Rough figures, taken from calculations and perturbed at random.

Using approximate r²SCAN+rVV10 with HSE06 band edges, we find that the electron barrier from the lower sheet into the upper for Mo0.5W0.5Te2 on PtTeSe is 0.34 eV.
The approximate r²SCAN+rVV10 with HSE06 band edges result for the conduction offset (film less substrate) of the cubic ZnS(110)/BaSiO$_3$(001) interface is -1.23 eV.
Approximate DFT (r2SCAN) puts the migration barrier (along [0 1 0]) for diffusion of interstitial potassium in θ-Al$_2$O$_3$ (charge state +1) at about 1.3 eV.
Within approximate DFT (r2SCAN), the migration barrier (along [1 1 0]) for $\mathrm{V_{Ge}}$-mediated $\mathrm{Hf_{Ge}}$ diffusion in rutile GeO$_2$ (charge state -4) comes to about 2.79 eV.
As for $\mathrm{V_{Sn}}$-mediated $\mathrm{Zr_{Sn}}$ diffusion in rutile SnO$_2$ (charge state -4), the top of the highest hop in which the guest moves with approximate hybrid DFT (HSE06) comes out at about 3.16 eV.
Property: binding energy (positive if they attract) (between neutral defects); system: a sodium atom occupying a zinc lattice site complexed with an aluminum atom occupying a zinc lattice site in wurtzite ZnO (P6$_3$mc) (remark: a level of Na_Zn may be missing); approximate hybrid DFT (HSE06) value: 3.78 eV.
